Approximate values: calculated results with some random noise added.

Using approximate r2SCAN+rVV10 with HSE06 band edges, we find that the valence offset (film less substrate) for P21/m ZrSe3(001) on R-3m CaUO4(11-20) is about 0.92 eV.
This section concerns MgWO4(010) (P2/c) deposited on Ge2ON2(010) (Cmc2_1), whose valence offset (film less substrate) in approximate r2SCAN+rVV10 with HSE06 band edges is -1.94 eV.
The approximate r2SCAN+rVV10 with HSE06 band edges functional places the valence offset (film less substrate) for P212121 Ag2GeO3(001) on Pm-3m CsCl(110) at 2.2 eV.
Approximate r2SCAN+rVV10 with HSE06 band edges puts the valence offset (film less substrate) for AgTaF6(102) (P4_2/mcm) deposited on BAs(110) (F-43m) at about -2.0 eV.
If approximate r2SCAN+rVV10 with HSE06 band edges is used for LaCuOSe(102) (P4/nmm) deposited on PdS2(001) (Pbca), the resulting valence offset (film less substrate) is about -0.3 eV.
As for Ag2BaGeS4(001) (I-42m) deposited on NdPdBi(100) (F-43m) (remark: 4f levels left out), the valence offset (film less substrate) with approximate r2SCAN+rVV10 with HSE06 band edges comes out at -1.44 eV.
In the case of P-62m CaAgP(10-10) on R3m MoS2(0001), the valence offset (film less substrate) from approximate r2SCAN+rVV10 with HSE06 band edges is 0.88 eV.
Note on Cu2O(111) (Pn-3m) deposited on AlGaN2(010) (Pmc2_1) [wurtzite (10-10)]: valence offset (film less substrate) with approximate r2SCAN+rVV10 with HSE06 band edges is about 1.42 eV.
Using approximate r2SCAN+rVV10 with HSE06 band edges, we find that the valence offset (film less substrate) for HfS3(001) (P2_1/m) deposited on CaMgC2O6(21-34) (R-3) is 1.61 eV.
Estimated valence offset (film less substrate) for PrOCl(001) (P4/nmm) deposited on Bi2O2Se(103) (I4/mmm) (remark: 4f levels left out) (approximate r2SCAN+rVV10 with HSE06 band edges): about -2.06 eV.
Approximate r2SCAN+rVV10 with HSE06 band edges | Pnnm FeAs2(010) on P21/c La2Si2O7(001) | valence offset (film less substrate) | 2.90 eV
The approximate r2SCAN+rVV10 with HSE06 band edges functional places the valence offset (film less substrate) for La2O3(0001) (P-3m1) deposited on La2Pd2O5(100) (P4_2/m) at about -0.5 eV.
Property: valence offset (film less substrate); system: Nb2O5(001) (C2/c) deposited on Cu2MgSiS4(010) (Pmn2_1); approximate r2SCAN+rVV10 with HSE06 band edges value: -2.4 eV.
Method: approximate r2SCAN+rVV10 with HSE06 band edges; property: valence offset (film less substrate); structure: R-3m Sb2Te2Se(0001) on R-3m GaGeTe(0001); value: 0.0 eV.
In approximate r2SCAN+rVV10 with HSE06 band edges, the valence offset (film less substrate) associated with CaHBr(001) (P4/nmm) deposited on GeS(001) (Pnma) is -2.3 eV.
